# ML estimates for known or invented materials (not calculations)

monolayer h-BN on IrTe2
functional: ML-r2SCAN+rVV10 with HSE06 band edges
remark: this method failed a lab check
Schottky barrier to the conduction band: 3.79 eV

1L MoSe$_{2}$/1T-TaS$_{2}$ interface
functional: ML-r2SCAN+rVV10 with HSE06 band edges
remark: this method failed a lab check
Schottky barrier to the conduction band: 1.27 eV